# A fitted model's guesses for materials that may not exist

Crystal; Theory; Remark; Electron barrier from the first layer into the second [eV]
KNbO3/BiAl0.25Sc0.75O3 heterojunction, strained to SrTiO3 (001); an ML model of a dielectric-dependent hybrid + spin-orbit coupling; this method failed a lab check; 1.36